Surrogate-model predictions for materials that may not exist (not first-principles results)

With ML-r2SCAN+rVV10, we obtain for amorphous PbO-TeO<sub>2</sub>-Bi<sub>2</sub>O<sub>3</sub>-BaO (21.5 mol% TeO<sub>2</sub>, 12.9 mol% BaO and 7.5 mol% Bi<sub>2</sub>O<sub>3</sub>, balance PbO) (remark: a learned potential made the glass) a formation energy per atom of -1.42 eV atom⁻¹.
Calculations on KTaO3/LaAl0.5Ga0.5O3 on KTa0.75Nb0.25O3(001) with an ML model of a dielectric-dependent hybrid+SOC (remark: this method failed a lab check) yield a conduction band offset E<sub>c</sub>(second layer) − E<sub>c</sub>(first layer) of 1.85 eV.
Calculations on Sr3ZnO4 (Cmmm) with ML-r2SCAN (remark: without LO-TO splitting) yield a highest optical phonon frequency at Γ of 502 1/cm.
Calculations on a dilute Ta solute in body-centered tetragonal In with ML-r2SCAN yield an enthalpy of solution from the pure element of 1.89 eV.
Calculations on tetragonal Sr3 Te5 W1 (I-4) with ML-HSE06 yield an estimated energy gap of 0.68 eV.
Calculations on In6Te3As2S3 (Pmmm) with ML-r2SCANh (remark: without LO-TO splitting) yield a highest optical phonon frequency at Γ of 329 1/cm.
Calculations on hexagonal Al1 Ni6 Zn2 (P-62m) with ML-r2SCAN+rVV10 yield an estimated energy gap of 0.00 eV.
Calculations on monolayer SnS on Rh(110) with ML-r2SCAN+rVV10 yield a rigid work of separation of 3.75 J/m^2.